Values estimated by a neural network for materials that may not exist (not calculations):

ML-r2SCAN+U and HSE06 gives Mg2Ge3O8 (C2/m) an ε(0) of 9.0.

ML-r2SCAN predicts that tetragonal Cu2Sr2TeSF2 (P4mm, no. 99) has an ε(0) of 12.8.

ML-r2SCAN and HSE06 gives monoclinic RuMgPr2O6 (P2_1/c, no. 14) an ε(0) of 17.7.

ML-r2SCAN+U, with HSE06's ε∞ predicts that SiV3O9 (P4/ncc) has an ε(0) of 6.9.

ML-PBEsol+U gives CaCoGeO4 (Ibam) an ε(0) of 10.0.

ML-r2SCAN and r2SCAN+rVV10 predicts that trigonal ordered Hf0.6Zr0.4S2 (P-3m1, no. 164) has an ε(0) of 32.8.

ML-r2SCAN gives triclinic OsSn11Ba4O16 (P1, no. 1) an ε(0) of 16.5.

ML-r2SCAN gives cubic Sn3As4 (P-43m, no. 215) an ε(0) of 17.8.

ML-r2SCAN+U+rVV10 and HSE06 gives tetragonal MnK2Cl4 (I4/mmm, no. 139) an ε(0) of 8.9.

ML-r2SCANh gives monoclinic Ga4CaSrO8 (P2_1, no. 4) an ε(0) of 10.7.

ML-r2SCAN predicts that Sc4BN5 (P21) has an ε(0) of 28.3.

ML-r2SCAN predicts that rhombohedral C3N4 (R-3m, no. 166) has an ε(0) of 3.93.

ML-r2SCAN and HSE06 gives orthorhombic Rb2TeF8 (Imm2, no. 44) an ε(0) of 4.91.

ML-r2SCAN predicts that hexagonal Al12BaO19 (P6_3mc, no. 186) has an ε(0) of 10.9.

ML-r2SCAN+U and PBEsol+U predicts that cubic In4SnSe8 (F-43m, no. 216) has an ε(0) of 15.9.

ML-r2SCAN gives triclinic PbRb4O4 (P-1, no. 2) an ε(0) of 8.4.

ML-r2SCAN and HSE06 gives triclinic CuSiF6 (P-1, no. 2) an ε(0) of 4.90.

ML-r2SCAN predicts that LiAl3GaTe3As2 (P-4m2) has an ε(0) of 9.8.

ML-r2SCAN and HSE06 gives triclinic ReTa11Lu4O36 (P1, no. 1) an ε(0) of 25.9.

ML-HSE06 gives tetragonal ordered LaAs0.5P0.5 (P-4m2, no. 115) an ε(0) of 31.1.

ML-r2SCANh predicts that Ca2AcCuS4 (Cmcm) has an ε(0) of 13.3.

ML-r2SCAN and HSE06 gives orthorhombic VCuLi2O4 (Pna2_1, no. 33) an ε(0) of 8.8.

ML-r2SCANh predicts that CaSn(AlO3)2 (R-3) has an ε(0) of 9.2.

ML-r2SCAN predicts that Sr2SnO4 (Fmm2) has an ε(0) of 16.9.

ML-r2SCAN and r2SCAN+rVV10 gives orthorhombic AlBaLiTe3 (Cmcm, no. 63) an ε(0) of 13.8.

ML-r2SCAN predicts that triclinic Bi4SbAs2PO16 (P-1, no. 2) has an ε(0) of 25.2.

ML-r2SCAN predicts that rhombohedral Mn6TeO12 (R-3, no. 148) has an ε(0) of 16.4.

ML-r2SCAN+rVV10 and HSE06 predicts that monoclinic Mn2SbP5S4O12 (C2, no. 5) has an ε(0) of 8.7.

ML-r2SCAN gives triclinic NiZnB2O5 (P-1, no. 2) an ε(0) of 8.1.

ML-r2SCAN gives tetragonal Gd4Si2GeS12 (I-4m2, no. 119) an ε(0) of 14.4.

ML-PBE0 predicts that tetragonal SnMgK2O4 (I-4, no. 82) has an ε(0) of 7.9.

ML-r2SCAN0 predicts that Cs3Gd2AlF12 (Cmm2) has an ε(0) of 7.6.